GaSb$_{0.1875}$As$_{0.8125}$/In$_{0.1875}$Al$_{0.5}$Ga$_{0.3125}$P$_{0.1875}$Sb$_{0.8125}$ heterojunction (substrate: Si$_{0.25}$Ge$_{0.75}$(001)) by ML-HSE06+SOC (remark: this method failed a lab check) => barrier height for holes going from the first layer to the second layer -0.49 eV
In$_{0.1875}$Ga$_{0.8125}$As$_{0.6875}$Sb$_{0.3125}$/In$_{0.9375}$Ga$_{0.0625}$As$_{0.25}$P$_{0.75}$ heterojunction (substrate: InP(001)) by ML-HSE06+SOC (remark: this method failed a lab check) => barrier height for holes going from the first layer to the second layer 0.59 eV
In$_{0.3125}$Ga$_{0.6875}$As$_{0.1875}$P$_{0.8125}$/In$_{0.875}$Ga$_{0.125}$P$_{0.4375}$Sb$_{0.5625}$ heterojunction (substrate: InP(001)) by ML-HSE06+SOC (remark: this method failed a lab check) => barrier height for holes going from the first layer to the second layer -0.67 eV
Al0.6875Ga0.3125P/Al0.8125Ga0.1875P on GaAs(001) by ML-HSE06+SOC (remark: this method failed a lab check) => barrier height for holes going from the first layer to the second layer 0.08 eV
In$_{0.375}$Al$_{0.375}$Ga$_{0.25}$As/Al$_{0.5625}$In$_{0.4375}$As heterojunction (substrate: GaAs(001)) by ML-HSE06+SOC (remark: this method failed a lab check) => barrier height for holes going from the first layer to the second layer 0.09 eV
In0.25Ga0.75As0.25Sb0.75/In0.875Al0.125As on InAs(110) by ML-HSE06+SOC (remark: this method failed a lab check) => barrier height for holes going from the first layer to the second layer 0.59 eV
InP$_{0.625}$As$_{0.375}$/ZnTe$_{0.75}$Se$_{0.25}$ heterojunction (substrate: Ge(110)) by ML-HSE06+SOC (remark: this method failed a lab check) => barrier height for holes going from the first layer to the second layer -0.06 eV
Al0.1875Ga0.8125As0.625P0.375/Al0.375Ga0.625As on GaAs(110) by ML-HSE06+SOC (remark: this method failed a lab check) => barrier height for holes going from the first layer to the second layer -0.01 eV
Si0.03125Ge0.96875/Si0.625Ge0.375 on Si(110) by ML-HSE06+SOC (remark: this method failed a lab check) => barrier height for holes going from the first layer to the second layer 0.65 eV
Al$_{0.4375}$Ga$_{0.5625}$P$_{0.6875}$Sb$_{0.3125}$/GaAs$_{0.0625}$P$_{0.875}$Sb$_{0.0625}$ heterojunction (substrate: GaAs(001)) by ML-HSE06+SOC (remark: this method failed a lab check) => barrier height for holes going from the first layer to the second layer 0.12 eV
GaAs0.625P0.375/GaAs0.875P0.125 on Zn0.875Cd0.125S(001) by ML-HSE06+SOC (remark: this method failed a lab check) => barrier height for holes going from the first layer to the second layer -0.17 eV
Hg$_{0.4375}$Zn$_{0.4375}$Cd$_{0.125}$Te/MgTe heterojunction (substrate: CdTe(001)) by ML-HSE06+SOC (remark: this method failed a lab check) => barrier height for holes going from the first layer to the second layer 0.97 eV
In$_{0.375}$Al$_{0.625}$P$_{0.9375}$Sb$_{0.0625}$/Al$_{0.75}$Ga$_{0.25}$As$_{0.25}$Sb$_{0.75}$ heterojunction (substrate: InP(001)) by ML-HSE06+SOC (remark: this method failed a lab check) => barrier height for holes going from the first layer to the second layer -0.73 eV
GaP$_{0.3125}$As$_{0.6875}$/Zn$_{0.125}$Mg$_{0.875}$S$_{0.875}$Se$_{0.125}$ heterojunction (substrate: In$_{0.3125}$Ga$_{0.6875}$As(001)) by ML-HSE06+SOC (remark: this method failed a lab check) => barrier height for holes going from the first layer to the second layer 2.12 eV
Al$_{0.375}$Ga$_{0.625}$As$_{0.875}$P$_{0.125}$/AlAs heterojunction (substrate: Ge(110)) by ML-HSE06+SOC (remark: this method failed a lab check) => barrier height for holes going from the first layer to the second layer 0.33 eV
Ga$_{0.875}$Al$_{0.125}$N/In$_{0.25}$Al$_{0.125}$Ga$_{0.625}$N heterojunction (substrate: AlN(0001)) by ML-HSE06+SOC (remark: this method failed a lab check) => barrier height for holes going from the first layer to the second layer -0.36 eV
Ge/Si0.96875Ge0.03125 on Si0.5Ge0.5(001) by ML-HSE06+SOC (remark: this method failed a lab check) => barrier height for holes going from the first layer to the second layer 0.78 eV
InAs/MgTe on Zn0.125Cd0.875Te(001) by ML-HSE06+SOC (remark: this method failed a lab check) => barrier height for holes going from the first layer to the second layer 1.01 eV
In0.125Al0.875As/In0.4375Ga0.5625As on AlP(001) by ML-HSE06+SOC (remark: this method failed a lab check) => barrier height for holes going from the first layer to the second layer -0.61 eV
In0.625Al0.375As/GaAs0.375Sb0.625 on InP(001) by ML-HSE06+SOC (remark: this method failed a lab check) => barrier height for holes going from the first layer to the second layer -0.69 eV
Ga$_{0.125}$Al$_{0.875}$Sb/InAs$_{0.125}$P$_{0.5625}$Sb$_{0.3125}$ heterojunction (substrate: GaAs$_{0.25}$Sb$_{0.75}$(001)) by ML-HSE06+SOC (remark: this method failed a lab check) => barrier height for holes going from the first layer to the second layer 0.16 eV
Zn0.1875Cd0.8125Se/Cd0.0625Mg0.9375S0.6875Se0.3125 on InP(001) by ML-HSE06+SOC (remark: this method failed a lab check) => barrier height for holes going from the first layer to the second layer 1.04 eV
In0.125Ga0.875As0.9375P0.0625/Ge on Ge(110) by ML-HSE06+SOC (remark: this method failed a lab check) => barrier height for holes going from the first layer to the second layer -0.53 eV
In0.4375Al0.5625As0.4375P0.5625/InP on GaAs0.625Sb0.375(001) by ML-HSE06+SOC (remark: this method failed a lab check) => barrier height for holes going from the first layer to the second layer -0.05 eV
In$_{0.875}$Al$_{0.125}$As$_{0.625}$P$_{0.375}$/Al$_{0.9375}$In$_{0.0625}$As heterojunction (substrate: AlAs$_{0.5625}$Sb$_{0.4375}$(001)) by ML-HSE06+SOC (remark: this method failed a lab check) => barrier height for holes going from the first layer to the second layer 0.20 eV
InSb/Mg$_{0.875}$Zn$_{0.125}$Te heterojunction (substrate: InSb(110)) by ML-HSE06+SOC (remark: this method failed a lab check) => barrier height for holes going from the first layer to the second layer 1.36 eV
AlSb$_{0.5625}$As$_{0.4375}$/GaSb$_{0.1875}$As$_{0.8125}$ heterojunction (substrate: GaAs(001)) by ML-HSE06+SOC (remark: this method failed a lab check) => barrier height for holes going from the first layer to the second layer -0.02 eV
GaSb$_{0.6875}$As$_{0.3125}$/Ga$_{0.75}$In$_{0.25}$As heterojunction (substrate: In$_{0.215}$Ga$_{0.785}$As(001)) by ML-HSE06+SOC (remark: this method failed a lab check) => barrier height for holes going from the first layer to the second layer 0.72 eV
Cd$_{0.3125}$Zn$_{0.6875}$Se/Zn$_{0.5625}$Cd$_{0.4375}$S$_{0.75}$Te$_{0.25}$ heterojunction (substrate: Zn$_{0.875}$Cd$_{0.125}$Se(001)) by ML-HSE06+SOC (remark: this method failed a lab check) => barrier height for holes going from the first layer to the second layer -0.15 eV
AlAs/Al$_{0.8125}$Ga$_{0.1875}$As$_{0.75}$Sb$_{0.25}$ heterojunction (substrate: GaAs(001)) by ML-HSE06+SOC (remark: this method failed a lab check) => barrier height for holes going from the first layer to the second layer -0.61 eV
Cd$_{0.625}$Zn$_{0.375}$Se/Ge heterojunction (substrate: InP(001)) by ML-HSE06+SOC (remark: this method failed a lab check) => barrier height for holes going from the first layer to the second layer -1.41 eV
Al$_{0.5}$In$_{0.5}$As/AlSb$_{0.375}$As$_{0.625}$ heterojunction (substrate: InAs$_{0.25}$P$_{0.75}$(110)) by ML-HSE06+SOC (remark: this method failed a lab check) => barrier height for holes going from the first layer to the second layer -0.21 eV